Estimates only: a machine-learned model predicted what each named method would give, and no value below is a calculation or measurement. Some random noise has been added.

[ML-HSE06] The neutral-pair binding energy for a defect pair in monolayer MoSe2 with Cr substituting for Mo next to the Ti adatom is 2.8 eV.
According to ML-HSE06, the binding energy (drop in energy from two distant neutral defects to one neutral pair) for the product of an extra Nb atom between lattice sites falling into the O monovacancy in TiO2 (I41/amd) equals about 0.3 eV.
The table lists the ML-HSE06 pair binding energy (energy of the isolated neutral defects minus that of the neutral pair) for hafnon, HfSiO4 with an extra Na atom between lattice sites sitting right next to one Nb atom in an interstitial position as 0.9 eV.
The entry for N at a site normally held by P next to S occupying one P site in InP records the ML-HSE06 binding energy (separated minus paired, all defects neutral) as 0.5 eV.
With ML-HSE06, the binding energy (cost of moving the two defects far apart, all species neutral) for the first-neighbour pair formed by one W atom in an interstitial position and an extra vanadium atom between lattice sites in bulk 2H-MoS2 is 1.3 eV.
For a system consisting of the first-neighbour pair formed by the Be-on-Si substitution and an interstitial Li atom in β-Si3N4, the ML-HSE06 neutral-state binding energy is 4.7 eV.
As for InGaZnO4 (P2/m) containing the Li interstitial and an extra N atom between lattice sites as nearest neighbours, the association energy (energy released on pairing, with all species neutral) with ML-HSE06 comes out at 2.1 eV.
In this work, the neutral-pair binding energy (positive when the pair is more stable than its separate neutral parts) for the nearest-neighbour pair of an empty La lattice site and substitutional C on the La site in La2O3 (P-3m1) at the ML-HSE06 level is 3.63 eV.
At the ML-HSE06 level, the binding energy (cost of moving the two defects far apart, all species neutral) for the nearest-neighbour pair of the H-on-O substitution and a single H atom replacing O in rutile SnO2 is 0.1 eV.
This section concerns Nb occupying one Ge site paired with F occupying one O site at nearest-neighbour distance in rutile GeO2, whose complex binding energy (sum of the two neutral formation energies minus that of the neutral pair) in ML-HSE06 is about 0.8 eV.
Question: For a single Cl atom replacing C in the first coordination shell of F on the C sublattice in 3C-SiC (remark: all defects neutral), what is the binding energy in ML-HSE06? Answer: 2.7 eV.
